Crystal	Method	Remark	Electron barrier [eV]
AgI(110) covered by Ti2Se(100)	ML-r2SCAN+rVV10 with HSE06 band edges	this method failed a lab check	0.40
tetragonal GeO2(100) covered by ScAl3(110)	ML-r2SCAN+rVV10 with HSE06 band edges	this method failed a lab check	-0.12
PbTe(100) covered by NdPt2(110)	ML-r2SCAN+rVV10 with HSE06 band edges	this method failed a lab check; 4f levels left out	-0.08
I-43d Y2C3(100) on C2/m As2Te3(201)	ML-r2SCAN+rVV10 with HSE06 band edges	this method failed a lab check	0.16